{"compound": "TiRuNiZn", "space_group": "P4mm", "method": "ML-r²SCAN", "B/G": 2.20}
{"compound": "orthorhombic Gd3 Mo1 O7", "space_group": "P212121", "method": "ML-r2SCAN+U", "B/G": 1.98}